Estimates, from a fitted model

# ML-estimated electrical resistivity [μΩ cm]; ML-estimated formation enthalpy [eV/atom]; ML-estimated volume per atom V₀ [Å³]
ErFeNi2 | 46.8 -0.32 14.92
AlNi5P2 | 66 -0.63 11.57
Pb0.9Ge0.1 | 60 0.02 30.1
NdPt2B2C | 100 -0.64 13.12
GdNi1.2Pd0.8P2 | 44.2 -1.0 15.01
Co0.75Fe0.25Ge | 148 -0.18 12.93
Cu0.05PdTe1.92W0.08 | 79 -0.28 24.1
HoSi2Fe2 | 90 -0.61 15.13
Rh1.08Ge0.15In0.85 | 30.9 -0.53 16.12
SrSb3 | 163 -0.55 31.3
hexagonal TiCr6Si6 (P6/mmm, hexagonal) | 149 -0.38 12.48
MoSi | 54 -0.42 14.00
CuFY | 41.0 -1.9 16.64
EuBTl | 195 -0.32 21.9